At the ML-r²SCAN level, SrZnSi₃O₈ (space group P1̄, #2) shows an IR intensity of the most intense mode of 1182 km/mol.
At the ML-r²SCAN level, RbNdO₂ (space group R3̄m, #166) shows an IR intensity of the most intense mode of 2219 km/mol.